All values below are estimates from a machine-learned model of what the named method would give, not calculations or measurements. Some random noise has been added.

Property: relaxed work of separation (cost per unit area of detaching the film, with the impurity on the more favourable face); system: a film of Fe(110) on Zr-ended ZrB2(0001) (aluminium diboride structure) with 13.5 F atoms per square nanometre at the interface (remark: not checked against measurements); ML-estimated r2SCAN value: about 0.0 J/m2.
If you need the pair stabilization energy (energy saved by combining two neutral defects into a neutral complex) for Hf at an interstitial site and Be on the Ga sublattice on neighbouring sites in GaN, ML-estimated HSE06 gives 4.58 eV.
ML-estimated HSE06 pair stabilization energy (energy saved by combining two neutral defects into a neutral complex) for the Hf interstitial and a single Fe interstitial on neighbouring sites in bixbyite Sc2O3: about 1.2 eV.
The ML-estimated r2SCAN functional places the best-site segregation energy (interface minus semiconductor interior) for an interstitial Fe atom located at the Si3Ge(001)/amorphous Y2Zr2O7 boundary (remark: an idealized interface; a learned potential made the glass) at about -0.1 eV.
Q: What is the ML-estimated r2SCAN+rVV10 relaxed separation energy per unit area for La(001) on La2O3(0001) (A-type sesquioxide structure) with 3.7e14 N atoms per square centimetre where the two meet (remark: this method failed a lab check: a work of adhesion's change between two substrates)? A: 1.07 J/m2.
In the ML-estimated r2SCAN+rVV10 description of Au(111) bonded to rock salt-type KCl(001) with Cl at a dose of 8.6e14 cm^-2 in between (remark: this method failed a lab check: a work of adhesion's change between two substrates), the relaxed adhesion energy (work per area to split the interface, minimized over which surface keeps the impurity) is 0.4 J/m2.
Estimated relaxed work of separation (cost per unit area of detaching the film, with the impurity on the more favourable face) for rock salt-type TiC(110) coated with NiAl(110), with a sheet density of 7.6e14 S atoms per cm² at the boundary (remark: this method has passed no lab check, and failed one on pairs that react) (ML-estimated r2SCAN+rVV10): 1.1 J/m2.
For TiN(001) in contact with fluorite-type ThO2(110) across an interface containing a sheet density of 4.5e14 B atoms per cm² (remark: this method failed a lab check: a work of adhesion's change between two substrates), the relaxed interfacial work of separation expected from ML-estimated r2SCAN+rVV10 is about 1.0 J/m².
Density functional theory with ML-estimated HSE06 puts the total vacancy-dopant binding energy for the Mg3AlV complex in germanium (remark: all defects neutral) at about 3.5 eV.
ML-estimated r2SCAN dopant segregation energy for As at a site normally held by Si located at the SiGe(110)/VGe2 boundary (remark: an idealized interface): about -1.5 eV.
The ML-estimated HSE06 data give the total cluster binding energy for a single BSbV defect in Si (remark: all defects neutral) as about 2.3 eV.
ML-estimated r2SCAN predicts the segregation energy per atom (most stable interface position minus a position inside the semiconductor) for interstitial F in the interfacial region of amorphous TiO2/Si(001) (remark: an idealized interface; a learned potential made the glass) to be about -1.9 eV.
When Ir(001) on corundum-type Al2O3(0001) with 0.80 ML of S between them (remark: this method failed a lab check: a work of adhesion's change between two substrates) is treated with ML-estimated r2SCAN+rVV10, the separation energy per unit area (after relaxation, impurity kept on the side that minimizes the energy) is 0.73 J/m2.
Within the ML-estimated HSE06 approximation, the complex binding energy (sum of the two neutral formation energies minus that of the neutral pair) for N at a site normally held by Si immediately neighbouring a substitutional C atom in silicon takes the value 0.6 eV.
Based on ML-estimated HSE06, the sequential binding energy (energy with which the preformed neutral cluster holds one further neutral interstitial) for an extra S atom between lattice sites trapped by the vacancy-centred AlV cluster in germanium is estimated at 3.5 eV.
